InVW2O8 in P21/c, (100) surface; ML-RPBE; adsorption energy of N by RPBE: 1.52 eV
BL FeC2N2Te2; ML-r2SCAN+rVV10 (remark: this method failed a lab check); work of separation: 0.250 J/m²
KCrP2Se7 in C2, temperature: 300; ML-DFT-r2SCAN; mean lattice thermal conductivity with one isotope of each element at 300 K by the Boltzmann equation in r2SCAN: 0.43 W/(m K)
LuGeS3 (10-10) in P-31c; ML-r2SCAN+rVV10; ionization potential: 6.14 eV
Ga0.25In0.75P–Al0.25Ga0.75As0.625Sb0.375 heterointerface on a (001) InP substrate; ML-HSE06 with spin–orbit coupling (remark: this method failed a lab check); electron barrier from the first layer into the second: 0.24 eV
stannite Ag2CdSnS4, Cl in an interstitial position, growth conditions giving the lowest defect formation energy; ML-r2SCAN+rVV10 with HSE06 band edges (remark: further charges may be stable); formation energy with Fermi level in mid gap: 1.91 eV
Pt2Hg in P-3m1; ML-DFT-r2SCAN; bulk modulus: 184 GPa
WSeO in P-3m1, F at the Se position; ML-DFT-HSE06 (remark: further charges may be stable); transition level above valence band (+1/0): 0.77 eV
AlPTeS3 in P1, temp. 300 K; ML-DFT-r2SCAN; isotopically pure lattice thermal conductivity: 4.4 W/(m K)
YHf3Zr4N6 (100) in C2/m; ML-DFT-r2SCAN; work function: 3.27 eV
LaSb4TeAs3Se11 in I-4m2; ML-r2SCAN+rVV10; mean lattice thermal conductivity with one isotope of each element at 300 K by the Boltzmann equation in r2SCAN: 0.58 W/(m K)
a-SiAsS (atomic ratio Si:As:S = 19:36:45); ML-r2SCAN+D3 (remark: a learned potential made the glass); formation energy: -0.30 eV/atom